Output of a DFT surrogate (not simulated directly):

Compound & Method & Remark & Density [g/cm³] \\
\hline
glassy TaGeAs (atomic ratio Ta:Ge:As = 35:52:13) & ML-r²SCAN+rVV10 & a learned potential made the glass & 9.8 \\
glassy Hf–Ta–Si–O (18.7 at.% Hf, 9.5 at.% Ta, 3.5 at.% Si and 68.3 at.% O) & ML-r²SCAN+rVV10 & a learned potential made the glass & 8.1 \\
glassy HfNiB (atomic ratio Hf:Ni:B = 24:14:62) & ML-r2SCAN & a learned potential made the glass & 9.5 \\
melt-quenched amorphous AgHfAs (atomic ratio Ag:Hf:As = 49:25:26) & ML-r²SCAN+rVV10 & a learned potential made the glass & 10.2 \\
glassy La–Ta–O (19 at.% La, 15 at.% Ta and 66 at.% O) & ML-r²SCAN+rVV10 & a learned potential made the glass & 7.1 \\
glassy In–Ta–O (22.4 at.% In, 12.6 at.% Ta and 65 at.% O) & ML-r²SCAN+rVV10 & a learned potential made the glass & 7.5 \\
glassy Ti–Al–O (27.9 at.% Ti, 6.5 at.% Al and 65.6 at.% O) & ML-r²SCAN+rVV10 & a learned potential made the glass & 3.8 \\
glassy Sc–Al–O (24.8 at.% Sc, 15.2 at.% Al and 60 at.% O) & ML-r²SCAN+rVV10 & a learned potential made the glass & 3.6 \\
glassy HfAsSeS (atomic ratio Hf:As:Se:S = 7:9:63:21) & ML-r²SCAN+rVV10 & a learned potential made the glass & 4.1 \\
amorphous Hf81Zr13Si6 oxide & ML-r²SCAN+rVV10 & a learned potential made the glass & 8.6 \\
glassy Al–Si–O–N (31.2 at.% Al, 10.9 at.% Si, 36.5 at.% O and 21.4 at.% N) & ML-r²SCAN+rVV10 & a learned potential made the glass & 3.0 \\
amorphous Bi62Ba38 oxide & ML-r²SCAN+rVV10 & a learned potential made the glass & 6.9 \\
glassy In–La–Sn–O (22.4 at.% In, 13.8 at.% La, 3.1 at.% Sn and 60.6 at.% O) & ML-r²SCAN+rVV10 & a learned potential made the glass & 6.6 \\
melt-quenched amorphous HfTiB (atomic ratio Hf:Ti:B = 74:17:9) & ML-r2SCAN & a learned potential made the glass & 12.1 \\
glassy Ga–Zn–Si–In–O (22.6 at.% Ga, 7.7 at.% Zn, 6 at.% Si, 4 at.% In and 59.7 at.% O) & ML-r²SCAN+rVV10 & a learned potential made the glass & 4.9 \\
amorphous Sn69Ge21Zn10 oxide & ML-r²SCAN+rVV10 & a learned potential made the glass & 6.1 \\